Machine-learning estimates, not calculations

Within ML-predicted hybrid DFT (HSE06), the Be_{Hf}–Zr_{Hf} complex in monoclinic HfO2 (No. 14) is found to have a binding energy for Fermi energy at mid-gap (positive = bound) of 0.12 eV.